Machine-learning estimates, not calculations

Ta (110) [Im3̄m]/Ti₃AlC (110) [Pm3̄m] junction; surrogate r²SCAN+rVV10; work of interfacial separation 4.62 J/m^2
TaAs (001) [I4₁md]/Pd₄Se (001) [P4̄2₁c] junction; surrogate r²SCAN+rVV10; work of interfacial separation 4.85 J/m^2
film of Nb (110) on Ta-ended Ta₂N (101̄1); surrogate r²SCAN+rVV10 (remark: this method has passed no lab check, and failed one on pairs that react); work of separation (WoS) 4.48 J/m^2
Sr (101̄1) [P6₃/mmc]/Hf₂Si (101) [I4/mcm] junction; surrogate r²SCAN+rVV10; work of interfacial separation 1.51 J/m^2
P-6m2 ZrTe(10-11) on P-3m1 NiTe2(0001); surrogate r²SCAN+rVV10; work of interfacial separation 1.67 J/m^2
Cu₂GeSe₃ (010) [Cc]/AgAuF₄ (110) [I4/mcm] junction; surrogate r²SCAN+rVV10; work of interfacial separation 0.72 J/m^2
ErSb (100) [Fm3̄m]/SrTl (110) [Pm3̄m] junction; surrogate r²SCAN+rVV10; work of interfacial separation 1.04 J/m^2
Ac (100) [Fm3̄m]/LaCrO₃ (100) [Pnma] junction; surrogate r²SCAN+rVV10 (remark: this method failed a lab check: work of separation); work of interfacial separation 1.89 J/m^2